Estimates, from a fitted model

compound | ML-estimated band-gap energy [electron-volts]
TlV2H5S8: 1.61
AlKSe2: 3.54
Ag2SiS3 (Cc): 2.70
HfTeSe: 0.47
FeSb2Se4 (C2/m): 0.47
Si0.95Sn0.05SbTe3: 0.56
SmAs5O14: 4.47
Cd0.8Zn0.2Ag2P2S6: 2.55
Ba3As2PbSe8: 1.35
AgRb2Se4Ta (Fddd): 2.27
BaMgGeSe4: 2.48
Zn3ErAs3: 0.63
ScBr2.88N0.12: 3.37
In0.6Al0.4As: 1.32
SnCuO3: 2.73
Cd0.5Bi1.6875In0.5625Ag0.25Te4: 0.34
Mn0.1PCo0.9S3: 1.76
Cs0.8K1.2Te: 3.03
Tl2InGa0.94Yb0.06Se4: 1.58
Lu0.6Yb0.4VS4: 1.33
CuInS1.01Se0.99: 1.23
CdCa2B2O6: 4.99
Cs6I4Se: 3.92
Ge0.8Sn0.2S: 1.45
In6O7: 1.60
In5SrKO9: 3.37
Ce1.2La0.8O3: 2.69
MgCd1.9Mn0.1ZnSe4: 2.52
Co0.75Mn0.25Se: 1.10
Sc0.3Ni0.7N: 0.71
Er2Se3O12: 4.86
ZrKAsS4: 2.01